Calculated results with some random noise added

According to approximate HSE06, a complex of C on the Si site and a C interstitial in 4H-SiC in P63mc has a binding energy (positive if they attract) (C_Si(0) + C_i(0) → C_Si–C_i(0)) of 3.62 eV.

According to approximate HSE06, Zr replacing a Hf atom paired with the Hf vacancy in polar orthorhombic HfO2 (remark: Zr_Hf–v_Hf(-4) may not be converged; Zr_Hf–v_Hf can rearrange into a lower defect; v_Hf(-4) may not be converged; v_Hf can rearrange into a lower defect) has a binding energy when E_F lies at mid-gap of 0.09 eV.